Estimates, from a fitted model

# ML-estimated volume modulus [gigapascals]; ML-estimated linear coefficient of thermal expansion [ppm/K]; ML-estimated elastic modulus E [GPa]
Mg2Zr3H4S3O19 70 8 110
zirconium difluoride (I4/mmm, No. 139) 84 12 100
CuN 89 15 74
MnPNi 131 14 200
W0.2Mo0.8O3 (P4/ncc, No. 130) 46.6 15 100
InH 24.1 23 34
Sc8SO15 (P21/m, No. 11) 162 9 180
O3N 8.5 35 16
V2Se 108 12 150